{"compound": "Sr2Ta2O7(010) (Cmcm) on top of AlSb(110) (F-43m)", "method": "ML-r²SCAN+rVV10 with HSE06 band edges", "valence band discontinuity ΔEv (positive if higher in Sr2Ta2O7) [eV]": -3.93}
{"compound": "F-43m BN(100) on P42/mnm MnF2(101)", "method": "ML-r²SCAN+rVV10 with HSE06 band edges", "valence band discontinuity ΔEv (positive if higher in BN) [eV]": 0.61}
{"compound": "WSe2(0001) (P63/mmc) on top of 4H SiC(11-20)", "method": "ML-r²SCAN+rVV10 with HSE06 band edges", "valence band discontinuity ΔEv (positive if higher in WSe2) [eV]": 0.99}
{"compound": "BeSe(110) (F-43m) on top of MoO3(100) (Pnma), lattice match 2", "method": "ML-r²SCAN+rVV10 with HSE06 band edges", "valence band discontinuity ΔEv (positive if higher in BeSe) [eV]": 2.71}
{"compound": "Bi2Al4O9(001) (Pbam) on top of As2S3(101) (Pnma), lattice match 2", "method": "ML-r²SCAN+rVV10 with HSE06 band edges", "valence band discontinuity ΔEv (positive if higher in Bi2Al4O9) [eV]": -0.41}
{"compound": "F-43m AlP(110) on Fm-3m SrO(100), fit 2", "method": "ML-r²SCAN+rVV10 with HSE06 band edges", "valence band discontinuity ΔEv (positive if higher in AlP) [eV]": 1.42}
{"compound": "Pr2O3(0001) (P-3m1) on top of Si3Ge(112) (P-4m2) [diamond structure (110)]", "method": "ML-r²SCAN+rVV10 with HSE06 band edges", "remark": "4f levels left out", "valence band discontinuity ΔEv (positive if higher in Pr2O3) [eV]": -3.33}
{"compound": "C2/m As2Te3(001) on Fm-3m SrO(100)", "method": "ML-r²SCAN+rVV10 with HSE06 band edges", "valence band discontinuity ΔEv (positive if higher in As2Te3) [eV]": 1.54}
{"compound": "CaIr2P2(10-10) (P3221) on top of CuAlTe2(110) (I-42d)", "method": "ML-r²SCAN+rVV10 with HSE06 band edges", "valence band discontinuity ΔEv (positive if higher in CaIr2P2) [eV]": 0.62}
{"compound": "ZnSe(100) (F-43m) on top of Cu2HgSiTe4(001) (I-42m)", "method": "ML-r²SCAN+rVV10 with HSE06 band edges", "valence band discontinuity ΔEv (positive if higher in ZnSe) [eV]": -0.29}
{"compound": "InSe(0001) (R3m) on top of Bi2Te2S(0001) (R-3m)", "method": "ML-r²SCAN+rVV10 with HSE06 band edges", "valence band discontinuity ΔEv (positive if higher in InSe) [eV]": -0.23}
{"compound": "Pnma LaYO3(100) on F-43m BAs(110)", "method": "ML-r²SCAN+rVV10 with HSE06 band edges", "valence band discontinuity ΔEv (positive if higher in LaYO3) [eV]": -3.51}
{"compound": "AgCd2GaS4(100) (Pmn21) on top of NaF(100) (Fm-3m), lattice match 2", "method": "ML-r²SCAN+rVV10 with HSE06 band edges", "valence band discontinuity ΔEv (positive if higher in AgCd2GaS4) [eV]": 3.26}
{"compound": "YCuO2(11-22) (P63/mmc) on top of SnF3(100) (Fm-3m)", "method": "ML-r²SCAN+rVV10 with HSE06 band edges", "valence band discontinuity ΔEv (positive if higher in YCuO2) [eV]": 1.66}
{"compound": "LiBr(110) (Fm-3m) on top of In2O3(110) (Ia-3)", "method": "ML-r²SCAN+rVV10 with HSE06 band edges", "valence band discontinuity ΔEv (positive if higher in LiBr) [eV]": 0.72}
{"compound": "Cu3NbSe4(110) (P-43m) on top of Ba3W2O9(01-12) (R-3c)", "method": "ML-r²SCAN+rVV10 with HSE06 band edges", "valence band discontinuity ΔEv (positive if higher in Cu3NbSe4) [eV]": 2.81}